compound & symmetry & case & functional & remark & result \\
\hline
C$_{10}$H$_9$BrN$_2$O$_3$ & P$\bar{1}$ & - & ML-GW (G₀W₀@r2SCAN) & - & predicted band gap 4.38 eV \\
Mg$_2$Nb$_5$O$_9$ & P4/mmm & - & ML-DFT (r2SCAN) & - & formation enthalpy -2.63 eV per atom \\
NiFe$_3$O$_6$ & P2$_1$ & - & ML-r2SCAN+U & - & K$_0$ 200 GPa \\
calcium magnesium nitride & P$\bar{3}$m1 & point defect Mg$_\text{Ca}$, under the most favorable growth conditions for the defect & ML-r2SCAN with HSE06 band edges & further charges may be stable & formation energy for E$_F$ in the middle of the band gap 0.96 eV \\
Mg$_3$Ag$_{12}$Ga & P4/mmm & point defect V$_\text{Ag}$[0], Ag-rich conditions & ML-DFT (r2SCAN) & - & E$_f$ 0.59 eV \\
tetragonal NbPd$_3$(001)/hexagonal tungsten diboride (0001) interface & - & - & ML-r2SCAN+rVV10 & this method failed a lab check & work of separation (WoS) 5.49 J m⁻² \\
FeCoAl$_4$ & F222 & - & ML-DFT (r2SCAN) & - & formation enthalpy -0.25 eV per atom \\
Mn in Ti at 700 K & - & - & ML-DFT (r2SCAN) & - & intergranular segregation free energy -0.17 eV \\